Estimates for ideal, clean interfaces

According to surrogate r2SCAN+rVV10, Fm-3m Pt(110) on a Fd-3m C(110) substrate (remark: this method failed a lab check: work of separation) has a work of separation of 4.45 J m-2.